Estimated by a model fitted to DFT

With ML-r2SCAN+rVV10, we obtain for a NbO(110) [Pm-3m]/ScB12(110) [Fm-3m] junction a work of separation of 3.17 J/m². With ML-r2SCAN+rVV10, we obtain for an Ag(111) [Fm-3m]/WN(0001) [P-6m2] junction a work of separation of 3.64 J/m². With ML-r2SCAN+rVV10, we obtain for a SrWO4(101) [I41/a]/ZnO(10-10) [P63mc] junction a work of separation of 0.91 J/m². Calculations on Pnnm InS(010) on P21/m In6S7(100) with ML-r2SCAN+rVV10 yield a work of separation of 0.92 J/m².